A fitted model's guesses for known or invented materials (not calculations)

When Ga6Zn2Cu [R3] is calculated with ML-HSE06, the estimated band gap is 0.00 eV.

We ran ML-HSE06 on W2InAlLa4N10 [P-1] and found that its estimated band gap is 2.91 eV.

When CuSiO4 [C2/m] is calculated with ML-HSE06, the estimated band gap is 1.85 eV.

When NaY2LiS4 [Imma] is calculated with ML-HSE06, the estimated band gap is 2.86 eV.